Approximate values from a learned model for materials that may not exist:

ML-DFT (r2SCAN) gives Ca2Cu2HfS5 (C2/m) (300 K) a lattice thermal conductivity (c) of 1.20 W/(m K).